## Ti₄Pd [I4̄]
ML-DFT (r2SCAN) results
E_form: -0.21 eV atom⁻¹